Estimated by a model fitted to DFT

Q: What does estimated r²SCAN+rVV10 give for Pd$_{2}$B (010) [Pnnm] on an YAg (110) [Pm-3m] substrate?
A: The work of interfacial separation is 2.9 J/m2.

Task: estimate the estimated r²SCAN+rVV10 result for Sr$_{2}$Ta$_{2}$O$_{7}$ (010) [Cmcm] on an AlInAs$_{2}$ (100) [P-4m2] [zincblende (110)] substrate.
Answer: work of interfacial separation 1.2 J/m2